However they are worded, all statements below give machine-learned estimates of the named method's results, not calculations or measurements. Some random noise has been added.

The estimated HSE06 functional places the pairing energy for neutral defects (positive = bound) for a nearest-neighbor Mo<sub>i</sub>–O<sub>i</sub> pair in cubic boron monoarsenide (F-43m) at 0.7 eV.
Entry for a Ti–Mn defect pair (Ti_i–Mn_i) in anatase (titanium dioxide): estimated HSE06 complex binding energy (positive if bound) for neutral defects = 0.3 eV.
What does estimated HSE06 give for the association energy (energy released on pairing) for neutral pair from neutral constituents of the complex formed by the Al vacancy and a vanadium-for-Al substitution in theta-aluminium oxide? 6.0 eV.
In the case of interstitial Hf next to interstitial Pt in rutile GeO2 (P42/mnm), the complex binding energy (neutral defects, energy released on pairing) from estimated HSE06 is about 0.03 eV.
Q: What is the estimated HSE06 complex binding energy (neutral defects, positive = bound) for vanadium at an interstitial site paired with substitutional La in diamond (C)? A: about 5.4 eV.
Within the estimated HSE06 approximation, the pairing energy (neutral pair from neutral constituents, energy released on pairing) for the fluorine-fluorine pair (F<sub>As</sub>–F<sub>i</sub>) in zinc-blende aluminum arsenide (F-43m, cubic) takes the value about 3.4 eV.
Entry for the Ti$_\text{i}$–C$_\text{N}$ pair in c-BN: estimated HSE06 pair binding energy (neutral pair from neutral constituents, positive = bound) = 4.9 eV.
For a pair made of cobalt in an interstitial position and fluorine in an interstitial position (Coᵢ–Fᵢ) in rock salt magnesium oxide, estimated HSE06 gives the binding energy (positive if they attract) (between neutral defects) as 5.2 eV.
With exchange and correlation described by estimated HSE06, the binding energy for neutral defects (positive = bound) for interstitial Li next to interstitial Ti in zinc-blende ZnS (F-43m) is 0.1 eV.
The binding energy (positive if they attract) (between neutral defects) for a vacancy of Sc next to C on Sc's site in cubic Sc2O3 (Ia-3), according to estimated HSE06, is 4.75 eV.
Next is S substituting for P paired with vanadium in an interstitial position in InP, where estimated HSE06 puts the binding energy (positive if they attract) (between neutral defects) at 0.10 eV.
The estimated HSE06 prediction for the binding energy (positive if they attract) (between neutral defects) of Si on N's site next to Zn on Al's site in wurtzite AlN (P63mc) is 2.2 eV.
